ML-r²SCAN+rVV10 gives glassy P27.3Mg9.1O36.3N27.4 (remark: a learned potential made the glass) a density of 2.86 g/cm3.